Output of a DFT surrogate for real and hypothetical materials

crystal, functional, remark, result
In0.3125Al0.6875N/Cd0.0625Zn0.9375O on AlN(0001), ML-HSE06 + SOC, this method failed a lab check, valence band lineup (In₀.₃₁₂₅Al₀.₆₈₇₅N measured from Cd₀.₀₆₂₅Zn₀.₉₃₇₅O) -0.1 eV
"GaAs₁₋ₓSbₓ (x = 0.375)/HgₓMg₁₋ₓSe (x = 0.0625) interface, (001) orientation, at the in-plane lattice constant of InP", ML-HSE06 + SOC, this method failed a lab check, valence band lineup (GaAs₀.₆₂₅Sb₀.₃₇₅ measured from Hg₀.₀₆₂₅Mg₀.₉₃₇₅Se) 2.0 eV
"In₀.₉₃₇₅Ga₀.₀₆₂₅As₀.₅P₀.₅/InP interface, (001) orientation, at the in-plane lattice constant of AlSb", ML-HSE06 + SOC, this method failed a lab check, valence band lineup (In₀.₉₃₇₅Ga₀.₀₆₂₅As₀.₅P₀.₅ measured from InP) 0.1 eV
AlAs0.5Sb0.5/Hg0.25Mg0.75S on In0.3125Ga0.6875As(001), ML-HSE06 + SOC, this method failed a lab check, valence band lineup (AlAs₀.₅Sb₀.₅ measured from Hg₀.₂₅Mg₀.₇₅S) 1.9 eV
Al0.9375Ga0.0625N/In0.875Ga0.125N on In0.25Ga0.75N(0001), ML-HSE06 + SOC, this method failed a lab check, valence band lineup (Al₀.₉₃₇₅Ga₀.₀₆₂₅N measured from In₀.₈₇₅Ga₀.₁₂₅N) -1.0 eV
"InₓGa₁₋ₓP (x = 0.5625)/Si₁₋ₓGeₓ (x = 0.25) interface, (110) orientation, at the in-plane lattice constant of GaAs₀.₆₂₅Sb₀.₃₇₅", ML-HSE06 + SOC, this method failed a lab check, valence band lineup (In₀.₅₆₂₅Ga₀.₄₃₇₅P measured from Si₀.₇₅Ge₀.₂₅) -0.5 eV
ZnSe/ZnSe0.875Te0.125 on GaAs(001), ML-HSE06 + SOC, this method failed a lab check, valence band lineup (ZnSe measured from ZnSe₀.₈₇₅Te₀.₁₂₅) -0.3 eV
ZnO/Mg0.3125Cd0.125Zn0.5625O on In0.1875Al0.8125N(0001), ML-HSE06 + SOC, this method failed a lab check, valence band lineup (ZnO measured from Mg₀.₃₁₂₅Cd₀.₁₂₅Zn₀.₅₆₂₅O) 0.2 eV